Machine-learning estimates

Ba3InN (R3, #146) | ML-DFT-r2SCAN | unscreened plasma frequency: 1.34 eV
non-crystalline Co50Nb28Ti22 | ML-DFT-r2SCAN (remark: a learned potential made the glass) | mass density (ρ): 7.86 g/cc
Na3Ca2Cl7 (Cmc21) | ML-DFT-r2SCAN | ΔE_f: -2.42 eV atom⁻¹
ErPt2Sn(10-13) slab (P6_3/mmc, #194) | ML-DFT-r2SCAN | electron work function: 3.84 eV
W2Rh12B7 (P-6, #174) | ML-DFT-r2SCAN | ΔE_f: -0.33 eV atom⁻¹
calcium pyrophosphate (Ca2P2O7) (Fd-3m, #227), (110) face | ML-DFT-r2SCAN | surface energy: 0.56 J/m²
Si3Ge with an a-Ga0.9In0.1O1.5 overlayer | ML-r²SCAN with hybrid band edges (remark: a learned potential made the glass; this method failed a lab check) | conduction band offset (barrier for electrons): -0.57 eV
Ba3Sc2O8 (R-3m), (0001) surface | an ML model of the study of adsorption in HSE06 (starting from r²SCAN's structures) | E_ads of OH (HSE06): 1.63 eV